Predictions of a model fitted to DFT for materials that may not exist (not simulated directly):

With ML-HSE06 on a learned potential's paths, we obtain for migration of the Te vacancy in orthorhombic SrAg₂Te₂ (Pnma) (path: the easiest) a diffusion barrier of 0.79 eV.